Predictions of a model fitted to DFT for known or invented materials

We ran an ML model of a learned potential on amorphous Si72La15Ti13 oxynitride with 36% N and found that its dens. is 3.4 g/cc.
When amorphous Ba₃₈Ag₃₅Ge₂₇ is calculated with ML-r2SCAN+rVV10 (remark: a learned potential made the glass), the Young's modulus is 32 GPa.
We ran ML-r2SCAN+rVV10 on a (11-1)-oriented monoclinic B₁₇H₃₁C₂₀N₆ surface (#15) and found that its VBM depth below vacuum is 5.0 eV.
We ran ML-DFT-r2SCAN on the (12-1) surface of NbAl2B4W5 (Pm) and found that its work function is 4.6 eV.
When tetragonal La₃Sn₃SbRu₉Rh (#127) is calculated with ML-DFT-r2SCAN, the formation energy from the elements is -0.3 eV atom⁻¹.
We ran ML-r2SCAN+rVV10 with HSE06 band edges on a ZrS(001) (P4/nmm)/RbLaO₂(0001) (R-3m) stack (remark: this method failed a lab check) and found that its barrier height ΦBn is 4.2 eV.
We ran ML-DFT-HSE06 on a (01-1)-oriented triclinic CaV₂NiP₂O₁₂ surface (#2) (from the bulk band edges) and found that its VBM depth below vacuum is 8.8 eV.
When orthorhombic Ta₂NbC₃ (#71) is calculated with ML-DFT-r2SCAN, the rigidity modulus is 224 GPa.
When the (0001) surface of HoCrTeO6 (P-31c) (from the bulk band edges) is calculated with ML-r2SCAN+U (remark: 4f levels left out), the VBM depth below vacuum is 6.0 eV.
When a (01-1)-oriented triclinic BaCaMg(PO₄)₂ surface (#2) is calculated with ML-r2SCAN+U, the VBM depth below vacuum is 6.6 eV.
We ran ML-r2SCAN+rVV10 on orthorhombic Rb₂Al₂AgP₃Se₁₀ (#26) and found that its electron band mass is 1.2 m₀.
We ran ML-DFT-r2SCAN on hexagonal YCu₃ (#194) and found that its plasma energy is 4.5 eV.